Ba3Au10Sb [Immm]
functional: ML-DFT-r2SCAN
interband ε2 (1 eV): 33

tetragonal Hf-Bi compound Hf₂Bi [I4₁/amd]
functional: ML-DFT-r2SCAN
interband ε2 (1 eV): 29

rhombohedral Zr-Ta-Ga-Ni compound Zr₄TaGa₇Ni₉ [R3]
functional: ML-DFT-r2SCAN
interband ε2 (1 eV): 32

tetragonal Y₂Ni₂Ge₂BIr₂Pt [I4̄m2]
functional: ML-DFT-r2SCAN
interband ε2 (1 eV): 29

cubic cobalt palladium sulfide Co₂Pd₁₄S₇ [P4̄3m]
functional: ML-r2SCAN+rVV10
interband ε2 (1 eV): 32

MgCo3Sn2 [Cmmm]
functional: ML-DFT-r2SCAN
interband ε2 (1 eV): 19

CaRh3ZnGa [P-6m2]
functional: ML-DFT-r2SCAN
interband ε2 (1 eV): 46

tetragonal yttrium nickel copper phosphide Y₂Ni₃CuP₄ [P4̄m2]
functional: ML-DFT-r2SCAN
interband ε2 (1 eV): 28